Approximate values from a learned model for materials that may not exist

formula; symmetry; system; functional; remark; result
BaCaAsF; P4/nmm; -; ML-DFT-HSE06; -; estimated band gap 2.22 eV
ScSbO4; P2_1/c; Sc vacancy; ML-r²SCAN with HSE06 band edges; further charges may be stable; transition level above valence band (0/-1) 1.48 eV
interface of Sr0.5Pb0.5Zr0.75Ti0.25O3 with KTaO3 on PbHfO3(001); -; -; an ML model of a dielectric-dependent hybrid+SOC; this method failed a lab check; hole barrier from the first layer into the second 0.73 eV
W-Pd-Pt compound WPdPt6; P4/mmm; -; ML-DFT-r2SCAN; -; plasma frequency 4.06 eV